Estimates only: a machine-learned model predicted what each named method would give, and no value below is a calculation or measurement. Some random noise has been added.

For the interface between Co(0001) and WSi2(001) (molybdenum disilicide structure) containing S at 0.58 monolayer coverage (remark: this method has passed no lab check, and failed one on pairs that react), we find the ML-r2SCAN+rVV10 relaxed adhesion energy (work per area to split the interface, minimized over which surface keeps the impurity) to be 0.9 J/m².
Within ML-r2SCAN, the interfacial work of separation for α-cristobalite-type SiO2(101) coated with Cu(001), with a sheet density of 2.4e14 H atoms per cm² at the boundary (remark: not checked against measurements) comes to about 0.1 J/m2.
Estimated relaxed interfacial work of separation for the Au(001)-on-CaMoO4(001) (scheelite structure) interface carrying H at a coverage of 0.92 ML (remark: this method failed a lab check: a work of adhesion's change between two substrates) (ML-r2SCAN+rVV10): 0.4 J/m².
Going by ML-r2SCAN, the relaxed work of separation (cost per unit area of detaching the film, with the impurity on the more favourable face) for the CoAl(110)/Mo-ended A15-type Mo3Si(001) junction incorporating 4.9 atoms/nm² of Ti (remark: not checked against measurements) should be about 2.82 J/m2.
ML-r2SCAN+rVV10 predicts the work of separation (relaxed separated slabs minus the joined interface, per unit area, with the impurity on its preferred side) for tetragonal zirconia-type HfO2(101) coated with Ag(111), with B impurities at 2.2e14 cm⁻² at the boundary (remark: this method failed a lab check: a work of adhesion's change between two substrates) to be 1.03 J/m².
